crystal  space group  method  CB spin splitting [meV]
Ba₂SrPoO₆  Pm  ML-r2SCAN with spin–orbit coupling  0.0